Machine-learning estimates for possibly hypothetical materials (not simulated directly).

When Pb3W2Te7 (P1) is calculated with ML-r²SCAN+rVV10, the formation energy from the elements is -0.2 eV/atom.
When a dilute P impurity in bcc Cr is calculated with ML-r²SCAN, the solution energy E$_{sol}$ (elemental solute reference) is -0.1 eV.
We ran ML-r²SCAN+rVV10 on amorphous B66Cu34 oxynitride with 38% N (remark: a learned potential made the glass) and found that its energy of formation from the elements is -1.5 eV/atom.
We ran ML-r²SCAN on Dy$_2$GeSe (C2/c) (remark: 4f levels left out) and found that its predicted electronic band gap is 0.0 eV.
When La3SbTe2 (Immm) is calculated with ML-r²SCAN+rVV10, the plasma frequency is 4.2 eV.
When a crystalline Ti$_3$MoN$_4$ gate on a-HfO$_2$, with 4.5 O/nm² at the interface is calculated with ML-r²SCAN (remark: a learned potential made the glass), the unrelaxed W$_{ad}$ is 4.4 J/m^2.
We ran ML-r²SCAN on a (01$\bar{1}$2)-oriented Sn$_3$O surface (R$\bar{3}$c) and found that its work function Φ is 4.2 eV.
When a β-(Al$_x$Ga$_{1-x}$)$_2$O$_3$ (x = 0.375)/β-Al$_x$In$_{1-x}$GaO$_3$ (x = 0.75) heterostructure, pseudomorphic on β-Al$_{0.5}$Ga$_{1.5}$O$_3$(010) is calculated with an ML model of a dielectric-dependent hybrid with spin–orbit coupling (remark: this method failed a lab check), the VBM of β-Al$_{0.75}$Ga$_{1.25}$O$_3$ relative to β-Al$_{0.75}$In$_{0.25}$GaO$_3$ is 0.0 eV.
We ran ML-r²SCAN on Ga$_6$Ru$_5$Ag (Immm) and found that its plasma frequency is 4.2 eV.
When V2OF4 (Aem2) is calculated with ML-r²SCAN+rVV10, the m$_h$ is 10 mₑ.
When chromium (110) deposited on Ca-ended calcium stannate (010) is calculated with ML-r²SCAN+rVV10 with HSE06 band edges, the E$_c$ − E$_F$ at the interface is 0.1 eV.
When cesium bromide (110) on a strontium disulfide (001) substrate, coincidence cell 3 is calculated with ML-r²SCAN+rVV10 with HSE06 band edges, the VBM of CsBr relative to SrS$_2$ is -0.3 eV.